Approximate values from a learned model (not simulated directly):

ML-DFT-r2SCAN gives a neutral N vacancy in Zn5CN2 (I-4m2) (N-rich) a defect formation enthalpy ΔH_f of 0.58 eV. ML-DFT-r2SCAN predicts that a neutral oxygen vacancy in calcium monouranate (Cmmm, orthorhombic) (μ_O at the O-rich limit) has a defect formation enthalpy ΔH_f of 4.32 eV. ML-DFT-r2SCAN predicts that a neutral N vacancy in Hf2N2Te (P-3m1) (N-rich) has a defect formation enthalpy ΔH_f of 3.26 eV. ML-r2SCAN+rVV10 predicts that a neutral strontium vacancy in Sr₂GeSe₄ (P2₁/m, monoclinic) (μ_Sr at the Sr-rich limit) has a defect formation enthalpy ΔH_f of 6.47 eV. ML-r2SCAN+rVV10 gives a neutral cadmium vacancy in magnesium cadmium sulfide Mg₂CdS₃ (Cmc2₁, orthorhombic) (μ_Cd at the Cd-rich limit) a defect formation enthalpy ΔH_f of 4.85 eV. ML-r2SCAN+rVV10 predicts that a neutral germanium vacancy in Ge₂Bi₂Te₅ (P3̄m1, trigonal) (μ_Ge at the Ge-rich limit) has a defect formation enthalpy ΔH_f of 0.30 eV. ML-DFT-r2SCAN predicts that a neutral C vacancy in Re2V2C3 (C2/m) (C-rich) has a defect formation enthalpy ΔH_f of 0.51 eV. ML-DFT-r2SCAN predicts that a neutral indium vacancy in indium silver bismuth oxide In₂Ag₃BiO₆ (R3̄m, rhombohedral) (μ_In at the In-rich limit) has a defect formation enthalpy ΔH_f of 6.65 eV. ML-r2SCAN+rVV10 gives a neutral zinc vacancy in intermetallic La₂PdZnSn₂ (P6̄m2, hexagonal) (μ_Zn at the Zn-rich limit) a defect formation enthalpy ΔH_f of 1.29 eV. ML-DFT-r2SCAN predicts that a neutral Mg vacancy in CaMgZnIn (F-43m) (Mg-rich) has a defect formation enthalpy ΔH_f of 0.27 eV. ML-r2SCAN+rVV10 gives a neutral copper vacancy in pyrite-type copper ditelluride (μ_Cu at the Cu-rich limit) a defect formation enthalpy ΔH_f of 0.39 eV. ML-DFT-HSE06 predicts that a neutral oxygen vacancy in SnSiO₄ (Cmmm, orthorhombic) (μ_O at the O-rich limit) has a defect formation enthalpy ΔH_f of 4.20 eV.